# Learned estimates of DFT results for real and hypothetical materials

ML-DFT (r2SCAN) predicts that the (111) face of B2 YbIr has a work function φ of 3.4 eV.
ML-DFT (r2SCAN) gives the (001) face of tetragonal Y₂Pd₃AuSn₄ (P-4m2) a surface energy σ of 1.1 J/m².